Estimates for ideal, clean interfaces

Mo(110) on a Si-terminated W₅Si₃(110) (W5Si3 structure) substrate / surrogate r²SCAN+rVV10 (remark: this method has passed no lab check, and failed one on pairs that react) / work of separation (WoS): 4 J/m²
I4/mmm HfH2(112) on Ibam V6Si5(010) / surrogate r²SCAN+rVV10 / work of interfacial separation: 3.1 J/m²
monoclinic Hf₂Te(001)/β′-NbRu(101) junction / surrogate r²SCAN+rVV10 / work of interfacial separation: 2.5 J/m²
AgMg(110) on Ta2O5(111) (B-type pentoxide structure) / surrogate r²SCAN+rVV10 (remark: this method failed a lab check: a work of adhesion's change between two substrates) / work of separation (WoS): 1.1 J/m²
cubic YH₂(111)/hexagonal Ti₂AlC(0001) junction / surrogate r²SCAN+rVV10 / work of interfacial separation: 2.3 J/m²
cubic Ca(100)/TaN(112̄0) [P6̄2m] junction / surrogate r²SCAN+rVV10 / work of interfacial separation: 2.5 J/m²
tetragonal V₃B₂(201)/cubic YP(100) junction / surrogate r²SCAN+rVV10 / work of interfacial separation: 2.2 J/m²
TaN(101̄1) [P6̄m2]/orthorhombic PtSi(101) junction / surrogate r²SCAN+rVV10 / work of interfacial separation: 3.7 J/m²
cubic AcH₂(111)/fcc Au(100) junction / surrogate r²SCAN+rVV10 / work of interfacial separation: 2.3 J/m²
Fm-3m Ir(111) on Fm-3m Au(110) / surrogate r²SCAN+rVV10 / work of interfacial separation: 3.1 J/m²
Y(0001) on an Al-terminated Ti₂AlC(0001) (211 MAX structure) substrate / surrogate r²SCAN+rVV10 (remark: this method has passed no lab check, and failed one on pairs that react) / work of separation (WoS): 2.7 J/m²
orthorhombic Ca₂Si(001)/M-LiTa₃O₈(110) junction / surrogate r²SCAN+rVV10 / work of interfacial separation: 1.5 J/m²
C2/c Ta2O5(110) on Pnma BaH2(001) / surrogate r²SCAN+rVV10 / work of interfacial separation: 1.6 J/m²
hexagonal MoN(101̄0)/cubic CoCr₂O₄(100) junction / surrogate r²SCAN+rVV10 (remark: this method failed a lab check: work of separation) / work of interfacial separation: 2.8 J/m²
Td-WTe₂(001)/monoclinic MgV₂O₆(001) junction / surrogate r²SCAN+rVV10 (remark: this method failed a lab check: work of separation) / work of interfacial separation: 0.3 J/m²
hexagonal MoC(101̄1)/hexagonal NbSe₂(0001) junction / surrogate r²SCAN+rVV10 / work of interfacial separation: 1.7 J/m²